Estimated by a model fitted to DFT

P-4m2 AlGaAs2(100) [zincblende (110)] on F-43m GaP(110) / surrogate r2SCAN+rVV10 / work of separation per unit area: 2.09 J/m²
film of PrH2 (111) (Fm-3m) on BAs (111)B (F-43m) / surrogate r2SCAN+rVV10 (remark: this method failed a lab check: work of separation) / work of separation per unit area: 1.78 J/m²
film of Dy (0001) (P6_3/mmc) on SiGe (110) (F-43m) / surrogate r2SCAN+rVV10 (remark: this method failed a lab check: work of separation) / work of separation per unit area: 2.97 J/m²
film of WB (001) (I4_1/amd) on Ta2Ni (101) (I4/mcm) / surrogate r2SCAN+rVV10 / work of separation per unit area: 5.08 J/m²
Be (0001) coating on SnO2 (101) / surrogate r2SCAN+rVV10 (remark: this method failed a lab check: a work of adhesion's change between two substrates) / interface separation energy: 2.84 J/m²
film of KO (110) (Cmce) on KSmS2 (10-11) (R-3m) / surrogate r2SCAN+rVV10 / work of separation per unit area: 0.61 J/m²
film of PtGe (001) (Pnma) on Ca (100) (Fm-3m) / surrogate r2SCAN+rVV10 / work of separation per unit area: 2.3 J/m²
film of NbIr (101) (P4/mmm) on DyCl3 (001) (Cmcm) / surrogate r2SCAN+rVV10 (remark: this method failed a lab check: work of separation) / work of separation per unit area: 1 J/m²